Predictions of a model fitted to DFT for possibly hypothetical materials (not first-principles results):

ML-r²SCAN predicts that a film of Ta3Pt on a-HfO2 (remark: a learned potential made the glass) has a unrelaxed work of separation of 3.34 J/m².
ML-r²SCAN gives the (10-11) surface of Ra2Pb(AsO4)2 [#166] a surface energy of 0.51 J/m².
ML-HSE06 gives Ca2ZrF8 [#38] an electronic permittivity of 2.27.
ML-r²SCAN predicts that Cu2V [#38] has a plasma frequency of 3.26 eV.
ML-r2SCAN with HSE06 band edges gives Nb on Ga's site in Ba2GaNbO6 [Fm-3m] (in the growth that favours it most) (remark: further charges may be stable) a formation energy with Fermi level in mid gap of -1.20 eV.
ML-r²SCAN predicts that P at infinite dilution in alpha-Ta has a heat of solution from its element of -0.73 eV.
ML-r2SCAN with HSE06's shift gives melt-quenched amorphous Ti0.54Al0.34Zn0.12O1.71 (remark: a learned potential made the glass; this method failed a lab check) a predicted Tauc gap of 4.18 eV.
ML-r2SCAN+rVV10 predicts that amorphous Ta64Sr21Ge15 oxide (remark: a learned potential made the glass) has a density of 6.68 g/cm³.
ML-r2SCAN on a learned potential's paths predicts that yttrium diffusing interstitially in YNbCo2Sb2 [#115] (ion charge: 2, path: the easiest) has a migration barrier of 1.41 eV.
ML-r²SCAN predicts that a single Hf ↔ Ta site swap in TaHf3 [#139] (charge: 0) has an energy to exchange two nearby atoms of 0.12 eV.
ML-r2SCAN+rVV10 with HSE06 band edges predicts that the P-4m2 CdZnTe2(001) [zincblende (100)]/Pnnm PtO2(100) interface has a valence offset (film less substrate) of 0.79 eV.
ML-r2SCAN+rVV10 gives Fdd2 PdF4(100) on R-3m NaRhO2(0001) (remark: this method failed a lab check) a work of separation of 2.27 J/m².
ML-r²SCAN gives Ca28Mg21Sc3Zn17Pd2 [#194] a plasma frequency of 2.15 eV.
ML-r2SCAN+rVV10 with HSE06 band edges predicts that a bromine substitutional on oxygen (BrO) in SnPO3F [#14] (defect formation energy minimized over growth conditions) (remark: further charges may be stable) has a formation energy with Fermi level in mid gap of 1.88 eV.
ML-r²SCAN predicts that melt-quenched amorphous Hf0.71Mg0.24Ga0.05O1.735 (remark: a learned potential made the glass) has a static dielectric constant of 17.3.
ML-HSE06 gives melt-quenched amorphous Si0.81Mg0.19O1.81 (remark: a learned potential made the glass) a predicted gap with tail states of 5.69 eV.
ML-HSE06+SOC gives ZnS0.0625Se0.9375/GaAs on Si0.9375Ge0.0625(001) (remark: this method failed a lab check) a hole barrier from the first layer into the second of -0.94 eV.
ML-r²SCAN predicts that CuPtAgIn [#47] has a shear modulus of 40.4 GPa.
ML-r2SCAN+rVV10 with HSE06 band edges gives monolayer SnSe2 on Zn(10-10) (remark: this method failed a lab check) an electron barrier of 0.06 eV.
ML-r2SCAN+rVV10 gives melt-quenched amorphous Ti0.66Ge0.22W0.12O2.12 (remark: a learned potential made the glass) a density of 4.30 g/cm³.
ML-r2SCAN with HSE06 band edges predicts that La2Sb on a 6H-SiC(0001) substrate (remark: this method failed a lab check) has an electron barrier of 0.78 eV.
ML-r2SCAN+rVV10 predicts that bilayer LiAuI4 (remark: this method failed a lab check) has a work of separation of 0.247 J/m².
ML-r²SCAN gives La5Sn2Se2 [#64] a shear modulus of 25.3 GPa.
ML-r2SCAN+rVV10 with HSE06 band edges gives NiAl(110) on V2O5(001) (shcherbinaite structure) an electron barrier of 0.38 eV.
ML-r2SCAN+rVV10 gives a R-3m Cs2O(10-14)/Fm-3m NiO(100) junction (remark: this method failed a lab check) a work of separation of 0.85 J/m².
ML-r²SCAN gives amorphous As45Mg22Ta19Al14 oxide (remark: a learned potential made the glass) a predicted gap with tail states of 3.64 eV.
ML-r²SCAN predicts that the (001) surface of Ba3Pu4Be2Si9Ge3 [#51] has a work function of 1.90 eV.
ML-r²SCAN predicts that La3Ag2Ga7 [#166] has an energy of formation of -0.55 eV per atom.
ML-r2SCAN with HSE06's shift gives melt-quenched amorphous Hf0.66Zr0.22Al0.12O1.94 (remark: a learned potential made the glass; this method failed a lab check) a predicted Tauc gap of 5.35 eV.
ML-r2SCAN+rVV10 predicts that amorphous B59In26Ga15 oxide (remark: a learned potential made the glass) has a formation energy of -2.26 eV/atom.
ML-HSE06 predicts that C36H34CoN2O6 [P-1] has a predicted band gap of 3.02 eV.
ML-r2SCAN+rVV10 with HSE06 band edges predicts that the P4/nmm SmSF(001)/P-4m2 Ga2AsP(100) [zincblende (110)] interface, fit 2 (remark: 4f levels left out) has a valence offset (film less substrate) of -1.96 eV.